Estimated by a model fitted to DFT

[ML-estimated HSE06] HfZrO4 (Pc), 1NN complex of F at an interstitial site with the Re-on-Hf substitution, an ordered alloy (remark: shallow levels aren't counted): ε(-2/-3) − E_V = 4.88 eV
[surrogate HSE06] 4H-SiC, substitutional ruthenium on the carbon sublattice paired with the silicon vacancy (remark: shallow levels aren't counted): E(+3/+2) − E_VBM = 0.21 eV
[ML-estimated HSE06] bixbyite Y2O3, Ag_Y substitution paired with a C atom occupying an O site (remark: shallow levels aren't counted): transition level above valence band (+2/0) = 3.4 eV
[estimated HSE06] sapphire (Al2O3), I at a site normally held by O immediately neighbouring one N atom in place of a host O atom (remark: shallow levels aren't counted): ε(+5/+4) referenced to the valence band edge = 0.04 eV
[estimated HSE06] wurtzite GaN (P63mc), Y on Ga's site next to Zn on Ga's site (remark: shallow levels aren't counted): energy of the 0/-1 transition above the valence band top = 0.4 eV
[ML-predicted HSE06] baddeleyite-type HfO2, 1NN complex of the Ba-on-Hf substitution with an interstitial Mn atom (remark: shallow levels aren't counted): +4/+3 thermodynamic level (from VBM) = 0.13 eV
[estimated HSE06] rhombohedral LaAlO3, vacancy left by a missing O atom with Al occupying one La site as its nearest neighbour (remark: shallow levels aren't counted): position of the +1/0 level above the VBM = 4.07 eV
[ML-estimated HSE06] InGaZnO4 (P2/m), Ca on Zn's site next to interstitial vanadium (V, which isn't a vacancy), an ordered alloy (remark: shallow levels aren't counted): (2+/3+) level relative to the valence band maximum = 1.73 eV
[ML-predicted HSE06] 2H-MoS2 (P63/mmc), Hf on the Mo sublattice directly beside Sn at a site normally held by Mo (remark: shallow levels aren't counted): 0/-1 ionization level above the VBM = 0.07 eV
[surrogate HSE06] monoclinic Ga2O3, nearest-neighbor pair of a Cl_i interstitial and Al substituting for Ga (remark: shallow levels aren't counted): position of the 0/-1 level above the VBM = 3.57 eV
[ML-predicted HSE06] rutile GeO2, Ti_Ge substitution beside La on the Ge site (remark: shallow levels aren't counted): ε(+1/0) − E_V = 0.51 eV
[surrogate HSE06] monoclinic ZrO2, nearest-neighbour configuration of a single Ga atom replacing Zr and S on the O sublattice (remark: shallow levels aren't counted): transition level above valence band (+7/+5) = 0.39 eV
[ML-estimated HSE06] α-quartz SiO2, Ge_Si-Si_O pair (remark: shallow levels aren't counted): thermodynamic +1/0 level above the valence band = 3.2 eV
[ML-HSE06] 2H-AlN, complex of substitutional cadmium on the aluminum sublattice and interstitial nitrogen (remark: shallow levels aren't counted): +1/0 charge-state transition energy above the VBM = 1.2 eV